Surrogate-model predictions (not first-principles results):

When RuTiZrCaO7 [C2] is calculated with ML-DD-r2SCANH with spin-orbit coupling, the estimated band gap is 2.29 eV.

When Al0.52Si0.27Zn0.21O1.53 glass is calculated with ML-r2SCAN+rVV10 (remark: a learned potential made the glass), the energy of formation ΔEf is -2.85 eV per atom.

When C22H32N12O10Cd [P-1] is calculated with ML-DFT-HSE06, the estimated band gap is 4.12 eV.

When RuBaKF6 [P-31c] is calculated with ML-r2SCAN+U, the estimated band gap is 1.26 eV.

We ran ML-r2SCAN with HSE06 band edges on a vacant H site in C2H4N8O2Rb2 [P21/c] (defect formation energy minimized over growth conditions) (remark: further charges may be stable) and found that its formation energy ΔEf with the Fermi level at the center of the bandgap is 1.56 eV.

We ran ML-r2SCAN with hybrid band edges on amorphous Zr0.6Al0.4O1.54N0.17 on 4H-SiC (remark: a learned potential made the glass; this method failed a lab check) and found that its conduction-edge offset (Zr0.6Al0.4O1.54N0.17 relative to 4H-SiC) is 0.41 eV.

When AgCu2F4 [C2/c] is calculated with ML-DFT-r2SCAN, the formation energy from the elements is -1.44 eV per atom.

When a neutral vacant O site in MoVFeO7 [P-1] (O-rich regime) is calculated with ML-DFT-r2SCAN, the energy of formation is 3.27 eV.